Estimates for ideal, clean interfaces

RbLaO2 (0001)/PbTi3O7 (001) by ML-r2SCAN+rVV10 -> work of separation 0.58 J/m²
Pnnm OsP2(101) on Pbca PdSe2(001) by ML-r2SCAN+rVV10 -> work of separation 1.26 J/m²
C2/c Bi2Se3O10(100) on Pbam Bi2Al4O9(001) by ML-r2SCAN+rVV10 -> work of separation 0.45 J/m²
Pca21 ZrO2(110) on R-3m B(01-12) by ML-r2SCAN+rVV10 -> work of separation 3.21 J/m²
RbAlF4 (001)/RhF3 (01-12) by ML-r2SCAN+rVV10 -> work of separation 0.25 J/m²
F-43m AlAs(100) on I41/a BaWO4(001) by ML-r2SCAN+rVV10 -> work of separation 1.24 J/m²
Ta-terminated TaN (10−12) (tungsten carbide type) with a Ce (001) overlayer by ML-r2SCAN+rVV10 (remark: this method has passed no lab check, and failed one on pairs that react) -> work of separation 3.09 J/m²
Pnnm RuSb2(110) on F-43m BN(110) by ML-r2SCAN+rVV10 -> work of separation 0.51 J/m²
Pnma Pt2Ge3(100) on P63/mmc TlInS2(0001) by ML-r2SCAN+rVV10 (remark: this method failed a lab check: work of separation) -> work of separation 0.69 J/m²
P42/mnm CrO2(110) on P-3m1 Ag2F(01-11) by ML-r2SCAN+rVV10 -> work of separation 1.88 J/m²
HoRh (110)/KLaO2 (10-14) by ML-r2SCAN+rVV10 (remark: this method failed a lab check: work of separation) -> work of separation 0.94 J/m²
CoB (001)/MgMoN2 (0001) by ML-r2SCAN+rVV10 (remark: this method failed a lab check: work of separation) -> work of separation 3.01 J/m²
Cu3Au (100)/ThSe (100) by ML-r2SCAN+rVV10 -> work of separation 1.85 J/m²
FeNi (001)/MgSb2O6 (001) by ML-r2SCAN+rVV10 (remark: this method failed a lab check: work of separation) -> work of separation 3.95 J/m²
Hf3Te2 (001)/Li3TaO4 (001) by ML-r2SCAN+rVV10 (remark: this method failed a lab check: work of separation) -> work of separation 0.34 J/m²
Sr2Si (010)/CaIn2P2 (10-12) by ML-r2SCAN+rVV10 -> work of separation 1.48 J/m²
TaP (103)/CaWO4 (112) by ML-r2SCAN+rVV10 (remark: this method failed a lab check: work of separation) -> work of separation 0.87 J/m²
Y2C (10-14)/SrCO3 (101) by ML-r2SCAN+rVV10 (remark: this method failed a lab check: work of separation) -> work of separation 0.87 J/m²
Cmcm ZrTe5(010) on P63/mmc Ti2AlC(0001) by ML-r2SCAN+rVV10 -> work of separation 2.39 J/m²
CoGa (110)/CaSe (100) by ML-r2SCAN+rVV10 (remark: this method failed a lab check: work of separation) -> work of separation 0.76 J/m²
Aem2 Ta3S2(010) on R3m GeTe(11-20) by ML-r2SCAN+rVV10 (remark: this method failed a lab check: work of separation) -> work of separation 0.45 J/m²
V3Si (111)/Pd3P2S8 (0001) by ML-r2SCAN+rVV10 (remark: this method failed a lab check: work of separation) -> work of separation 3.27 J/m²
wurtzite-type BeO (11−20) with a Pd (001) overlayer by ML-r2SCAN+rVV10 (remark: this method failed a lab check: a work of adhesion's change between two substrates) -> work of separation 0.87 J/m²
P-4m2 AlInP2(112) [zincblende (110)] on P21/c Ba3As14(010) by ML-r2SCAN+rVV10 -> work of separation 0.64 J/m²
I-42d AgInS2(110) on R-3m LiRhO2(10-14) by ML-r2SCAN+rVV10 -> work of separation 1.24 J/m²
TiAl-terminated antiperovskite-type Ti3AlC (001) with an Ag (111) overlayer by ML-r2SCAN+rVV10 (remark: this method has passed no lab check, and failed one on pairs that react) -> work of separation 2.37 J/m²
Im-3m V(110) on Pm-3n Nb3Au(110) by ML-r2SCAN+rVV10 -> work of separation 4.63 J/m²
B (10-11)/BaSe3 (100) by ML-r2SCAN+rVV10 -> work of separation 1.97 J/m²
Ca2Ge (100)/AlTaO4 (010) by ML-r2SCAN+rVV10 -> work of separation 1.43 J/m²
NbGa3 (101)/YNi2 (110) by ML-r2SCAN+rVV10 -> work of separation 3.74 J/m²
Fm-3m Ca(111) on P4/nmm NdOCl(001) by ML-r2SCAN+rVV10 (remark: this method failed a lab check: work of separation) -> work of separation 0.56 J/m²
Al (111)/PbS (100) by ML-r2SCAN+rVV10 (remark: this method failed a lab check: work of separation) -> work of separation 0.82 J/m²